monoclinic O4 Sc1 Y1 in P2$_{1}$/c by ML-r²SCAN -> optical birefringence 0.13
Ca2Mn3O8 in C2/m by ML-HSE06 -> optical birefringence 0.45
CsBiOF4 in Pmma by ML-HSE06 -> optical birefringence 0.07
monoclinic Ca2 Co1 Ga3 O14 Si2 Zr1 in C2 by ML-HSE06, of the electrons alone, at long wavelengths -> optical birefringence 0.09
tetragonal As1 O8 Rb3 in I-42m by ML-r²SCAN -> optical birefringence 0.01
rhombohedral S1 Sr4 Te3 in R3m by ML-HSE06 -> optical birefringence 0.02
CsSc5Si3O14 in P63/m by ML-r2SCANh, of the electrons alone, at long wavelengths -> optical birefringence 0.04
orthorhombic Cu1 La3 O2 Se3 in Pnma by ML-HSE06 -> optical birefringence 0.09
orthorhombic Au1 Rb1 S2 in Pmn2$_{1}$ by ML-HSE06 -> optical birefringence 0.95
Cs2AgCeCl6 in Fm-3m by ML-r2SCAN+U+rVV10 and HSE06 -> optical birefringence 0.00
monoclinic O12 Pd1 Sn5 in P2/m by ML-HSE06 -> optical birefringence 0.18
monoclinic Ca1 La2 O12 Se4 in P2$_{1}$/c by ML-r2SCAN and HSE06 -> optical birefringence 0.07
TaO(PO4) in C2/c by ML-HSE06 -> optical birefringence 0.16
Nb6V12SbAsO48 in R3 by ML-r²SCAN -> optical birefringence 0.05
trigonal As2 B7 Co1 O13 Sr1 in P-3m1 by ML-HSE06 -> optical birefringence 0.08
Sr3B2O6 in I4/mmm by ML-r²SCAN -> optical birefringence 0.07